## HfS5 (space group Cmcm)
ML-r2SCAN+D4 results
elastic shear modulus: 16.4 GPa

## hexagonal PdTe(10-10)/scheelite CaWO4(001), fit 2
ML-r2SCAN+rVV10 with HSE06 band edges results
remark: this method failed a lab check
electron Schottky barrier: 2.07 eV

## Ca3Au4P2 (space group C2/m)
ML-DFT-r2SCAN results
elastic shear modulus: 33.6 GPa

## amorphous Ba73Ir27 oxide
ML-r2SCAN+rVV10 results
remark: a learned potential made the glass
formation energy: -2.41 eV/atom